Rough figures, taken from calculations and perturbed at random.

Approximate r2SCAN barrier to long-range migration in three dimensions for diffusion of N-site P via N vacancies in wurtzite GaN (#186, 1+ charge state): 4.32 eV.
For a PtS2/PtTeSe heterobilayer, the conduction band offset E_c(top layer) − E_c(bottom layer) expected from approximate r2SCAN+rVV10 with HSE06 band edges is 0.5 eV.
Approximate PBE0 puts the binding energy (Hf_{Al}^{0} + S_{N}^{0} -> (Hf_{Al}–S_{N})^{0}, positive means attraction) for S_{N}-Hf_{Al} in w-AlN at about 1.13 eV.
Estimated Schottky barrier Φ_p for the Si (110)/Pt3Zn interface (remark: this method failed its lab check) (approximate r2SCAN with HSE06 band edges): about -0.1 eV.
For Cl_{O}-Be_{Ga} in monoclinic Ga2O3, we find the approximate HSE06 binding energy (neutral defects, positive means attraction) to be 4.7 eV.
With approximate HSE06, the (-2/-3) thermodynamic transition level above the valence band edge for V_{Al}-Ga_{Al} in theta-Al2O3 (remark: Ga_Al–v_Al(-3) may not be converged) is about 2.64 eV.
The approximate r2SCAN prediction for the barrier to long-range migration in three dimensions of Ru_{i} diffusion in zinc-blende AlAs (#216, neutral charge state, unpaired electrons: 2) is about 1.41 eV.
Approximate r2SCAN+rVV10 | the 1L TiS3/Cu (100) interface (remark: the sheet didn't stay whole) | unrelaxed separation energy per unit area | 1.95 J/m2
The approximate HSE06 number for the binding energy (Fermi energy at the conduction band edge, positive means attraction) of Si_{Hf}-Al_{Hf} in monoclinic HfO2 (remark: some electrons of Al_Hf–Si_Hf(-3) may be the host's own; some electrons of Si_Hf(-2) may be the host's own) is 0.00 eV.
The approximate HSE06 data give the binding energy (Ag_{Cd}^{0} + As_{Te}^{+1} + h⁺ -> (Ag_{Cd}–As_{Te})^{+2}, positive means attraction) for Ag on Cd's site next to As on Te's site in zinc-blende CdTe (F-43m) (remark: the host may rearrange around As_Te(+1)) as about 1.08 eV.
If you need the energy barrier for migration along [0 0 1] for K_{i} diffusion in rutile TiO2 (#136, 1+ charge state), approximate r2SCAN gives about 1.90 eV.
Checked the approximate HSE06 interfacial segregation energy relative to bulk GaAs for the Ge-for-Al or Ge-for-Ga substitution at the heterointerface of Al0.5Ga0.5As on (001)-oriented GaAs (1.56·10¹⁴ at./cm²) and got about -0.04 eV.
The approximate HSE06 functional places the binding energy (neutral defects, positive means attraction) for N_{i}-B_{Al} in 2H-AlN at 1.74 eV.
In the approximate HSE06 description of Te_{As}-Se_{As} in cubic GaAs (remark: the host may rearrange around Se_As–Te_As(0); at or just beyond a band edge in HSE06), the (+2/0) thermodynamic transition level above the valence band edge is 0.7 eV.
The n-SBH change obtained with approximate r2SCAN (VASP, unrelaxed) for arsenic replacing silicon at site 3 (surrounded by 4 Ti and 2 Si) in atomic plane 1 of sample 14 of an amorphous Ti0.50Si0.50 contact on silicon is -0.09 eV.
The binding energy (neutral defects, positive means attraction) for Al on Zn's site next to Cl on S's site in zinc-blende ZnS (F-43m) (remark: the host may rearrange around Al_Zn–Cl_S(0)), according to approximate HSE06, is 0.57 eV.
The approximate HSE06 value of the (+2/+1) thermodynamic transition level above the valence band edge for Ba on Hf's site next to F on O's site in monoclinic HfO2 (P21/c) (remark: the host may rearrange around Ba_Hf–F_O(+2); a lower state of Ba_Hf–F_O(+2) may be missing; the host may rearrange around Ba_Hf–F_O(+1)) is 0.21 eV.
